Wherever a method is named below, the value is a machine-learned estimate of what it would give, not a calculation or measurement. Some random noise has been added.

Note on an interstitial Pt atom at the interface of PtGa2 on silicon (111) (remark: an idealized interface): segregation energy with estimated r²SCAN is -1.4 eV.
If estimated r²SCAN is used for substitutional In at the silicon (110) face beneath a layer of zinc (remark: an idealized interface), the resulting segregation energy per atom (most stable interface position minus a position inside the semiconductor) is -1.8 eV.
For the segregation energy per atom (most stable interface position minus a position inside the semiconductor) of Sb occupying one Si site at the interface of silicon (110) with an overlayer of Mo3Ge (remark: an idealized interface), estimated r²SCAN yields about -0.9 eV.
For a single Mo interstitial at the interface between rhenium monosilicide and silicon (111) (remark: an idealized interface), estimated r²SCAN gives the energy of segregation (dopant at the optimal interface site minus dopant in the semiconductor) as -2.3 eV.
[estimated r²SCAN] The interface segregation energy (lowest-energy interface site minus semiconductor bulk site) for an interface between a-Al0.6Hf0.4O1.7 and SiGe (001) containing Ti at an interstitial site (remark: an idealized interface; a learned potential made the glass) is -2.23 eV.
For a substitutional As atom at the junction of iron tetraboride and silicon (110) (remark: an idealized interface), we find the estimated r²SCAN minimum segregation energy (interface minus semiconductor interior, at the most favourable site) to be -0.4 eV.
Estimated r²SCAN interfacial segregation energy for the C_Si substitutional defect at the boundary between silicon (111) and a film of TiPt3 (remark: an idealized interface): about -0.23 eV.
Note that the estimated r²SCAN segregation energy (final minus initial energy as the dopant leaves the semiconductor interior for the best interface site) for interstitial S at the a-SnO2/silicon (001) interface (remark: an idealized interface; a learned potential made the glass) is -1.91 eV.
Based on estimated r²SCAN, the segregation energy (final minus initial energy as the dopant leaves the semiconductor interior for the best interface site) for one Sc atom in an interstitial position sitting between the tungsten carbide film and the silicon (111) surface (remark: an idealized interface) is estimated at about -1.21 eV.
Applied to a single W interstitial at the junction of YIn and silicon (111) (remark: an idealized interface), estimated r²SCAN gives the segregation energy per atom (most stable interface position minus a position inside the semiconductor) as -1.34 eV.
The estimated r²SCAN data give the interface segregation energy (lowest-energy interface site minus semiconductor bulk site) for the Ni_i defect in the interfacial region of a-Hf2La2O7/silicon (001) (remark: an idealized interface; a learned potential made the glass) as about -0.1 eV.
The dopant segregation energy obtained with estimated r²SCAN for a-Si0.9Ge0.1O2 on silicon (001) with an interstitial Co atom at the interface (remark: an idealized interface; a learned potential made the glass) is -0.6 eV.
The estimated r²SCAN value of the best-site segregation energy (interface minus semiconductor interior) for the Zn_i defect at the silicon (111) face beneath a layer of lanthanum monogermanide (remark: an idealized interface) is about -2.3 eV.
